Surrogate-model predictions

monoclinic HfO2, first-neighbour pair formed by Ba substituting for Hf and As on the O sublattice by ML-predicted HSE06 (remark: shallow levels aren't counted) -> location of ε(-1/-3) above the valence band edge 3.31 eV